Estimated by a model fitted to DFT

surrogate r2SCAN+rVV10 gives chromium (110) covered by NdCd (100) a work of separation of 2.69 J/m2.

surrogate r2SCAN+rVV10 gives cobalt distannide (101) covered by nickel diantimonide (110) a work of separation of 1.67 J/m2.

surrogate r2SCAN+rVV10 gives magnesium germanium phosphide (001) covered by silicon disulfide (010) a work of separation of 0.61 J/m2.

surrogate r2SCAN+rVV10 gives Ti2AlC (0001) covered by tetragonal yttrium disilicide (001) a work of separation of 3.74 J/m2.